Estimated by a model fitted to DFT

Compound; Method; Remark; Ideal work of separation (W_sep) [J m⁻²]
orthorhombic NiSi (011)/CaFe2O4-type SrIn₂O₄ (101) stack; estimated r2SCAN+rVV10; this method failed a lab check: work of separation; 1.93
cubic ZrN (100)/cubic YPt₃ (110) stack; estimated r2SCAN+rVV10; -; 3.19
bcc Li (110)/MAX-phase Ti₂AlN (0001) stack; estimated r2SCAN+rVV10; -; 2.09
I-4 Ni3P(110) on Pnnm OsP2(101); estimated r2SCAN+rVV10; this method failed a lab check: work of separation; 2.56
tetragonal Cu₂CdSnS₄ (001)/chalcopyrite CaGeN₂ (001) stack; estimated r2SCAN+rVV10; -; 1.2
I4/mcm Zr2Ni(101) on I41/amd Sn(110); estimated r2SCAN+rVV10; -; 3.09
orthorhombic Cr₃C₂ (001)/tetragonal Y₂BiO₂ (001) stack; estimated r2SCAN+rVV10; -; 2.74
MAX-phase V₂GaC (0001)/tetragonal MoO₂ (001) stack; estimated r2SCAN+rVV10; -; 3.74
cubic HfC (100)/cubic PbSe (100) stack; estimated r2SCAN+rVV10; this method failed a lab check: work of separation; 0.73
MAX-phase Ti₂AlN (0001)/orthorhombic GeS (100) stack; estimated r2SCAN+rVV10; this method failed a lab check: work of separation; 2.87
Im-3m V(111) on P-6m2 MoP(0001); estimated r2SCAN+rVV10; -; 5.21
P-421c Pd4Se(110) on C2/m CoGe(001); estimated r2SCAN+rVV10; -; 3.69